# Output of a DFT surrogate for materials that may not exist

## Ag2BiMo2O8 in R-3c
ML-r2SCAN results
predicted band gap: 0.00 eV

## KRb3FeTe3 in P21/m, neutral Fe vacancy, Fe-rich
ML-r2SCAN results
formation energy: 0.66 eV

## Li2BF5 in Cmcm, (131) surface
ML-r2SCAN results
surface energy: 0.30 J/m²

## Sc₄ZrP₅ (scandium zirconium phosphide) in Immm, interstitial P diffusion, path: the easiest
ML-r2SCAN+rVV10 on a learned potential's paths results
migration barrier: 0.75 eV

## Sc-Ti-Ag compound Sc₂TiAg₂ in C2/m, (101)-oriented surface
ML-r2SCAN results
work function: 3.59 eV

## PbZrO₃/Ba₀.₅Ca₀.₅Sn₀.₂₅Ge₀.₇₅O₃, strained to SrTiO₃ (001)
an ML model of a dielectric-dependent hybrid + spin-orbit coupling results
remark: this method failed a lab check
hole barrier from the first layer into the second: 1.22 eV

## CsMg₄BiSb₂ (cesium magnesium bismuth antimonide) in P4/mmm
ML-r2SCAN results
formation energy: -0.60 eV per atom

## CaLaBi in I4/mmm
ML-r2SCAN+rVV10 results
predicted band gap: 0.00 eV

## MnSc₁₆Ge₁₅O₅₆ in R3̄m
ML-r2SCAN, quasi-harmonic to first order results
mean linear thermal expansion at 300 K by r2SCAN: 6.3 10⁻⁶/K

## SrTiO₃/NaNbO₃, strained to NdGaO₃ (001)
an ML model of a dielectric-dependent hybrid + spin-orbit coupling results
remark: this method failed a lab check
hole barrier from the first layer into the second: 0.39 eV

## Al3CuPN5 in I-43m
ML-r2SCAN+rVV10 results
formation energy: -1.09 eV per atom

## Ba₅GeSb₂ in Pnma
ML-HSE06 results
electronic permittivity: 11.1

## BaTe₂O₆ in Cmcm, F(Te) defect
an ML model of the study of a defect (r2SCAN, against HSE06's band edges, with one trapped carrier's self-interaction removed) results
remark: further charges may be stable
defect's formation energy in mid-gap, under the growth that favours it: 3.30 eV

## amorphous Ti₀.₇La₀.₃O₁.₈₅
ML-r2SCAN with HSE06's shift results
remark: a learned potential made the glass; this method failed a lab check
predicted Tauc gap: 4.27 eV

## Ge₇SiO₁₆ in Pmmm
ML-r2SCAN results
bulk modulus: 260 GPa

## Ba₀.₅Ca₀.₅TiO₃/Ca₀.₅Pb₀.₅SnO₃, strained to SrTiO₃ (001)
an ML model of a dielectric-dependent hybrid + spin-orbit coupling results
remark: this method failed a lab check
hole barrier from the first layer into the second: -0.68 eV